Compound  Symmetry  Method  Formation enthalpy [eV/atom]
Fe10Co3Cu4Si  P-3m1  ML-r2SCAN  0.0